Crystal	Space group	Method	Average phonon frequency [cm-1]
Mo5O12	R-3c	ML-r2SCAN+U	395
monoclinic Zn$_{3}$Cu$_{3}$CN	Cm, monoclinic	ML-r²SCAN	272
orthorhombic phosphorus trioxide (P$_{2}$O$_{3}$)	Fddd, orthorhombic	ML-r2SCAN+rVV10	469
BaPr2ZnS5	I4/mcm	ML-r2SCAN+rVV10	169
MgCd4Se5	R3m	ML-r2SCAN+rVV10	138
tetragonal TlO	I4/mcm, tetragonal	ML-r2SCAN+rVV10	207
SrZn3S4	I-42m	ML-r²SCAN	187
ScRhGe	Pnma	ML-r²SCAN	178